Machine-learning estimates, not calculations

Formula; Method; Remark; Work of separation [J/m²]
NaInS2(10-14) [R-3m] on KO(110) [Cmce]; ML-predicted r2SCAN+rVV10; -; 0.6
InGaSb2(100) [P-4m2] [zincblende (110)] on LaRhO3(001) [Pnma]; ML-predicted r2SCAN+rVV10; -; 1.38
Ho(0001) [P63/mmc] on ScGe(001) [Cmcm]; ML-predicted r2SCAN+rVV10; -; 2.45
ScSe(100) [Fm-3m] on ZnGa2Se4(100) [I-4]; ML-predicted r2SCAN+rVV10; this method failed a lab check: work of separation; 0.76
HfO2(100) [Pca21] on MgCN2(01-12) [R-3m]; ML-predicted r2SCAN+rVV10; -; 1.12
Hf(0001) [P63/mmc] on IrF3(0001) [R-3c]; ML-predicted r2SCAN+rVV10; this method failed a lab check: work of separation; 5.85
HfTe5(010) [Cmcm] on Pd(110) [Fm-3m]; ML-predicted r2SCAN+rVV10; -; 1.92
Ca3SiO(001) [Pnma] on LiC(101) [Immm]; ML-predicted r2SCAN+rVV10; -; 1.13
Cmmm Ta5B6(010) on Cc Ga2S3(010); ML-predicted r2SCAN+rVV10; this method failed a lab check: work of separation; 1.31
TaSi2(10-11) [P6422] on CaMgC2O6(10-14) [R-3]; ML-predicted r2SCAN+rVV10; this method failed a lab check: work of separation; 0.62
Fm-3m Rh(111) on P63/mmc Sr(10-11); ML-predicted r2SCAN+rVV10; -; 2.69
TaN(10-10) [P-6m2] on PtSn(10-10) [P63/mmc]; ML-predicted r2SCAN+rVV10; -; 1.02
ScNi2(110) [Fd-3m] on Au(111) [Fm-3m]; ML-predicted r2SCAN+rVV10; -; 3.4
Pt(110) [Fm-3m] on CaGe2O5(100) [P-1]; ML-predicted r2SCAN+rVV10; this method failed a lab check: work of separation; 1.06
NiSi(001) [Pnma] on Pt2Si(112) [I4/mmm]; ML-predicted r2SCAN+rVV10; -; 2.88
K(111) [Im-3m] on Cu2CdSiS4(010) [Pmn21]; ML-predicted r2SCAN+rVV10; this method failed a lab check: work of separation; 0.66